Neural-network predictions:

At the ML-HSE06 + SOC level, the interface of Si0.5625Ge0.40625Sn0.03125 with Si, pseudomorphic on Si0.75Ge0.25(001) (remark: this method failed a lab check) shows a conduction-band edge of the second layer above that of the first layer of -0.3 eV.
At the ML-HSE06 + SOC level, Al0.25Ga0.75As/AlAs on In0.344Ga0.656P(001) (remark: this method failed a lab check) shows a conduction-band edge of the second layer above that of the first layer of -0.2 eV.
According to ML-HSE06 + SOC, the interface of InGaAs (In content 50%) with InAlP (In content 56.25%), pseudomorphic on GaAs(001) (remark: this method failed a lab check) has a conduction-band edge of the second layer above that of the first layer of 0.6 eV.
At the ML-HSE06 + SOC level, Si0.03125Ge0.96875/Zn0.625Cd0.3125Mg0.0625Se on GaP0.6875Sb0.3125(110) (remark: this method failed a lab check) shows a conduction-band edge of the second layer above that of the first layer of -0.1 eV.
According to ML-HSE06 + SOC, the interface of Zn0.875Cd0.125S0.375Se0.625 with ZnSSe (Se content 56.25%), pseudomorphic on ZnSe(001) (remark: this method failed a lab check) has a conduction-band edge of the second layer above that of the first layer of 0.2 eV.
At the ML-HSE06 + SOC level, the interface of In0.5Al0.4375Ga0.0625P with Ge, pseudomorphic on InP(001) (remark: this method failed a lab check) shows a conduction-band edge of the second layer above that of the first layer of -0.4 eV.
At the ML-HSE06 + SOC level, the interface of AlAsSb (Sb content 43.75%) with Al0.125Ga0.875As0.1875Sb0.8125, pseudomorphic on GaSb(110) (remark: this method failed a lab check) shows a conduction-band edge of the second layer above that of the first layer of -0.3 eV.
At the ML-HSE06 + SOC level, In0.5Al0.3125Ga0.1875As/Hg0.1875Cd0.8125S on ZnSe(001) (remark: this method failed a lab check) shows a conduction-band edge of the second layer above that of the first layer of -0.7 eV.